Machine-learning estimates, not calculations

Calculations on Mo₂N(001) grown on Nb₂C(100) with ML-r2SCAN+rVV10 yield a work of interfacial separation of 3.92 J/m2.